About these data: all values are estimated by a machine-learned model of the named method and are neither calculated nor measured. Some random noise has been added.

Our ML-estimated r2SCAN estimate of the relaxed work of separation for Cr(110) on rock salt-type KCl(110) with B at a dose of 2.7e14 cm^-2 between them (remark: not checked against measurements) is 0.2 J/m².
The work of separation (relaxed, with the impurity staying on whichever surface gives the lower energy) obtained with ML-estimated r2SCAN for CaMoO4(112) (scheelite structure) covered first with 4.0 atoms of B per square nanometre and then with Pb(111) (remark: not checked against measurements) is about 0.20 J/m².
For the Co(0001)/TiO2-ended SrTiO3(001) (cubic perovskite structure) boundary decorated with a sheet density of 5.3e14 H atoms per cm² (remark: not checked against measurements), the ML-estimated r2SCAN relaxed work of adhesion is 1.0 J/m².
ML-estimated r2SCAN | ZnO(10-10) (wurtzite structure) coated with Os(0001), with O at an areal density of 11.9 nm^-2 at the boundary (remark: not checked against measurements) | film-substrate work of separation (including relaxation, with the impurity remaining on the surface where it is more stable) | about 0.1 J/m²
In ML-estimated r2SCAN, the film-substrate work of separation (including relaxation, with the impurity remaining on the surface where it is more stable) associated with rutile-type SnO2(110) coated with Pd(111), with a sheet density of 1.1e15 C atoms per cm² at the boundary (remark: not checked against measurements) is 1.41 J/m².
In the case of the Pt(111)/YF3(010) (β-YF3 structure) stack with O at a coverage of 0.87 ML between the layers (remark: this method failed a lab check: a work of adhesion's change between two substrates), the relaxed work of separation from ML-estimated r2SCAN+rVV10 is 0.28 J/m2.
Method: ML-estimated r2SCAN; property: relaxed separation work (lower of the values for leaving the impurity on the film or on the substrate); structure: the Ti(0001)/NbO(110) (niobium monoxide structure) interface with S at an areal density of 8.0 nm^-2 (remark: not checked against measurements); value: 2.16 J/m2.
The value we adopt for the ML-estimated r2SCAN+rVV10 relaxed work of separation of the Na(110)/corundum-type Al2O3(0001) stack with 6.1e14 atoms/cm² of Mn between the layers (remark: this method failed a lab check: a work of adhesion's change between two substrates) is 1.1 J/m².
The interfacial work of separation obtained with ML-estimated r2SCAN for Pt(111) deposited over 11.8 atoms of Cl per square nanometre on B-ended ReB2(0001) (rhenium diboride structure) (remark: not checked against measurements) is 1.2 J/m².
